# Properties predicted by machine learning for materials that may not exist (not calculations)

ML-r2SCAN predicts that the (221) surface of Tc2Ir2Zn3Ga (Pn-3m) has a surface energy per unit area of 1.92 J/m².
ML-r²SCAN+rVV10 gives the (201̄) surface plane of (SeF₆)(F₂) (C2/m) a surface energy per unit area of 0.09 J/m².
ML-r2SCAN predicts that the (0001) surface of KZn3 (P63/mmc) has a surface energy per unit area of 0.31 J/m².
ML-r2SCAN predicts that the (111) surface of YZnO2F (Pnma) has a surface energy per unit area of 0.96 J/m².
ML-r²SCAN+rVV10 predicts that the (110) surface of KAcTmSbTe2 (Pna21) has a surface energy per unit area of 0.59 J/m².
ML-r2SCAN gives Al₂₁VTe₇MoAs₁₆ (0001) (P3̄) a surface energy per unit area of 0.48 J/m².
ML-r2SCAN gives the (110) surface of AmB4O7 (Pmn21) a surface energy per unit area of 0.87 J/m².
ML-r2SCAN gives ErHfN₂ (101) (I4₁/amd) a surface energy per unit area of 2.02 J/m².